- fcc Rh, single copper impurity atom: ML-r2SCAN heat of solution from its element 0.30 eV